Rough figures, taken from calculations and perturbed at random

monoclinic HfO2 (P21/c), C on O's site next to W on Hf's site by approximate HSE06 (remark: the host may rearrange around C_O–W_Hf(+4); C_O–W_Hf can rearrange into a lower defect) → binding energy (positive if they attract) (C_O(+3) + W_Hf(+1) → C_O–W_Hf(+4)) 0.91 eV
GaSb, Zr(i) diffusion, 1+ charge state, unpaired electrons: 3 by approximate HSE06 (remark: If the spin changes on the way, to 1 unpaired electrons, the barrier in r2SCAN could be as low as 1.47 eV) → migration barrier (in all three dimensions) 2.05 eV
BN (F-43m), vacancy of B next to a vacancy of N by approximate HSE06 (remark: v_N can rearrange into a lower defect) → binding energy (positive if they attract) (v_B(-2) + v_N(+1) → v_B–v_N(-1)) 3.68 eV
AlN, B(Al)–Si(Al) pair by approximate HSE06 → binding energy (positive if they attract) (B_Al(0) + Si_Al(+1) → B_Al–Si_Al(+1)) -0.03 eV
ZnSe, Al(i) diffusion, 3+ charge state by approximate HSE06 (remark: In r2SCAN a form with the displaced host atom further from the guest, or the host further rearranged, lies up to 0.2 eV below the lowest compact form) → migration barrier (in all three dimensions) 1.77 eV
InGaZnO4 (P2/m), W(In)–Vac(Ga) pair, modeled as an ordered alloy by approximate HSE06 (remark: W_In–v_Ga(0) can rearrange into a lower defect; W_In–v_Ga can rearrange into a lower defect) → transition level above valence band (0/-1) 3.21 eV
rutile GeO2, Ru(i) diffusion, 2+ charge state by approximate r2SCAN → migration barrier (along [1 0 0]) 2.39 eV
HfZrO4 (Pc), La(Hf)–H(i) pair, modeled as an ordered alloy by approximate HSE06 → binding energy (positive if they attract) (between neutral defects) 4.71 eV
MgO (Fm-3m), B on Mg's site next to Sc on Mg's site by approximate HSE06 → binding energy (positive if they attract) (between neutral defects) 1.39 eV
zircon (ZrSiO4), La(Zr)–La(Zr) pair by approximate HSE06 → binding energy (positive if they attract) (Fermi level at the valence band's top) 0.14 eV
fluorite-type CaF2, diffusion of calcium-site aluminum via calcium vacancies, 1- charge state by approximate r2SCAN → migration barrier (in all three dimensions) 1.91 eV
C-type Y2O3, Hf(Y)–Vac(Y) pair by approximate HSE06 (remark: the host may rearrange around Hf_Y–v_Y(+2); the host may rearrange around Hf_Y–v_Y(+1)) → transition level above valence band (+2/+1) 0.74 eV
InP, K(i) diffusion, 1+ charge state by approximate r2SCAN → migration barrier (in all three dimensions) 1.44 eV
GaN, Ge(Ga)–Ge(Ga) pair by approximate HSE06 → binding energy (positive if they attract) (between neutral defects) -0.45 eV
alpha-Al2O3, C(O)–H(i) pair by approximate HSE06 → transition level above valence band (0/-1) 3.43 eV
hexagonal La2O3 (P-3m1), N(O)–Vac(O) pair by approximate HSE06 (remark: a level of N_O–v_O may be missing) → binding energy (positive if they attract) (N_O(-1) + v_O(-2) → N_O–v_O(-3)) -0.22 eV